# Learned estimates of DFT results for known or invented materials (not simulated directly)

[an ML model of the study of adsorption in HSE06 (starting from r²SCAN's structures)] MoN5W2(010) surface (space group Cmcm): adsorption energy of H by HSE06 = -0.99 eV
[ML-r²SCAN] C2Ge2Nb2Ta(11-23) surface (space group P6_3/mmc): adsorption energy of H2O by r2SCAN = -0.92 eV
[ML-RPBE] MoSi2(010) surface (space group Cmcm): adsorption energy of S by RPBE = -1.25 eV
[an ML model of the study of adsorption in HSE06+D4 (starting from r²SCAN's structures)] FeLaO3(100) surface (space group P4mm): adsorption energy of OH by HSE06+D4 = 0.56 eV
[ML-BEEF-vdW, on RPBE's structures] NbZnGe2 (space group P4/mmm), (111) surface: adsorption energy of S by BEEF-vdW = -1.03 eV
[ML-RPBE] CoNbRu(100) surface (space group Imma): adsorption energy of N by RPBE = -1.38 eV
[an ML model of the study of adsorption in HSE06 (starting from r²SCAN's structures)] Ag36La5Zn24(310) surface (space group C2/m): adsorption energy of H by HSE06 = -0.37 eV
[ML-RPBE] NbW3(110) surface (space group Cmmm): adsorption energy of CO by RPBE = -1.93 eV
[ML-r²SCAN] ZrTa3Ga2 (space group Fmm2), (011) surface: adsorption energy of OH by r2SCAN = -2.14 eV
[ML-RPBE] Ge2OsPd3(0001) surface (space group P6_3/mmc): adsorption energy of O by RPBE = 1.12 eV
[ML-RPBE] O13Rb11Zr6(102) surface (space group P4/mmm): adsorption energy of Cl by RPBE = -2.74 eV
[ML-RPBE] Hf2Te3(11-23) surface (space group R32): adsorption energy of N by RPBE = -1.24 eV
[ML-r²SCAN] BRh5Si4(001) surface (space group P1): adsorption energy of O by r2SCAN = -0.59 eV
[ML-r²SCAN] NiPtSi2(110) surface (space group Pmc2_1): adsorption energy of OH by r2SCAN = -1.32 eV
[an ML model of the study of adsorption in HSE06 (starting from r²SCAN's structures)] Lu2Cu2Mo (space group P4/mbm), (201) surface: adsorption energy of N by HSE06 = -1.94 eV
[ML-RPBE] LaLiMn2O12W2(001) surface (space group P-1): adsorption energy of O by RPBE = 3.16 eV
[an ML model of the study of adsorption in HSE06+D4 (starting from r²SCAN's structures)] Zr4P3Te (space group P-6m2), (10-10) surface: adsorption energy of Cl by HSE06+D4 = -2.47 eV
[ML-RPBE] Nb4O12Sr3(11-20) surface (space group P3m1): adsorption energy of CO by RPBE = -1.06 eV
[an ML model of the study of adsorption in HSE06 (starting from r²SCAN's structures)] BeHgP4Si2(100) surface (space group I-4): adsorption energy of O by HSE06 = -1.17 eV
[ML-r²SCAN] AgBa6P2(2-1-11) surface (space group P-31m): adsorption energy of H by r2SCAN = -0.70 eV
[ML-RPBE] Co6SbSi(110) surface (space group P4/mmm): adsorption energy of N by RPBE = -0.38 eV
[an ML model of the study of adsorption in HSE06+D4 (starting from r²SCAN's structures)] Ba2PtZn (space group P63/mmc), (20-21) surface: adsorption energy of Cl by HSE06+D4 = -2.81 eV
[ML-r²SCAN] BPbPt(11-21) surface (space group P-62m): adsorption energy of O by r2SCAN = -0.93 eV
[an ML model of the study of adsorption in HSE06 (starting from r²SCAN's structures)] CuIr2La2(001) surface (space group Immm): adsorption energy of CO by HSE06 = -2.01 eV
[ML-r²SCAN] AsCa2N3(10-1) surface (space group C2/m): adsorption energy of H by r2SCAN = -0.40 eV
[an ML model of the study of adsorption in HSE06+D4 (starting from r²SCAN's structures)] Zr4Fe2N (space group Fd-3m), (110) surface: adsorption energy of S by HSE06+D4 = -3.88 eV
[ML-RPBE] BaMgO2 (space group Cmcm), (130) surface: adsorption energy of H by RPBE = 0.43 eV
[an ML model of the study of adsorption in HSE06+D4 (starting from r²SCAN's structures)] ZrTi2Co2 (space group Cmc21), (130) surface: adsorption energy of H by HSE06+D4 = -1.26 eV
[ML-RPBE] Mn2Ir3Rh3 (space group P-4), (001) surface: adsorption energy of S by RPBE = -2.08 eV
[ML-r²SCAN] face-centered cubic Zn(331) surface: adsorption energy of NH2 by r2SCAN = 0.12 eV
[ML-RPBE] As3Fe5Nb2Zn(103) surface (space group I-4m2): adsorption energy of N by RPBE = -1.03 eV
[ML-r²SCAN] Ni3S3Sc3Si4V3(001) surface (space group C2): adsorption energy of H by r2SCAN = -0.53 eV